Estimates, from a fitted model

ML-estimated formation enthalpy [eV per atom]:
Bi0.67Sb0.33: -0.02
SmSn4Ru: -0.49
Pt3Si2: -0.65
CdS0.23Te0.77: -0.55
Ga3BiB4O12: -2.28
HgCrO4: -1.23
NaInF4: -2.87
Bi2Ir2S7: -0.39
CsPt2Cl5: -1.00
LaSb13: -0.19
Tm2Os2S7 (#227): -1.20
Cu2MoO4: -1.35
DyFO: -4.22
V6S7O36: -1.78
La2KNO5Cl2: -2.46
WAu2SBr6Cl4: -0.45
TiV3SiPd10: -0.38
TbAl3 (Pm-3m): -0.46
K2Te4O9: -1.41
ZrHg2: -0.29
HfP: -1.44
Eu0.7Sm0.3CoO2.982: -2.50
RbCF5: -2.42
TeNi5: -0.11
Cs2BaBi12CO22: -1.47
CaBi8O13: -1.44
SbSeCl: -0.56
Re4O7: -1.46
Cs2W3O10: -2.29
InBe (Pm-3m): 0.13
BiSeCl: -0.67
ReO5 (#14): -1.01